Among its properties, Ag0.4Pt0.6 has an ML-estimated Debye temperature of 220 K.
Among its properties, DyCuW2ClO6 has an ML-estimated Debye temperature of 330 K.